Machine-learning estimates, not calculations

Q: What does ML-estimated HSE06 give for a nearest-neighbor Mo_Ga–Be_Ga pair in β-gallium(III) oxide (remark: shallow levels aren't counted)?
A: The (+/0) level relative to the valence band maximum is 2.48 eV.

Q: What does ML-estimated HSE06 give for a nearest-neighbor H_i–Ti_Hf pair in ferroelectric orthorhombic hafnia (remark: shallow levels aren't counted)?
A: The (2-/3-) level relative to the valence band maximum is 5.26 eV.

Q: What does ML-estimated HSE06 give for a nearest-neighbor K_i–Cl_C pair in 3C-silicon carbide (remark: shallow levels aren't counted)?
A: The (4+/3+) level relative to the valence band maximum is 0.78 eV.

Q: What does ML-estimated HSE06 give for As on Si's site next to Li on Si's site in alpha-quartz SiO2 in P3221 (remark: shallow levels aren't counted)?
A: The (-/2-) level relative to the valence band maximum is 3.35 eV.